Neural-network predictions for materials that may not exist (not first-principles results):

## NaCaRhF6 (#14)
ML-r²SCAN+U results
longitudinal sound velocity: 4.71 km s⁻¹

## YTi2Cu2 (I4/mmm)
ML-r²SCAN results
volume: 17.8 Å³ per atom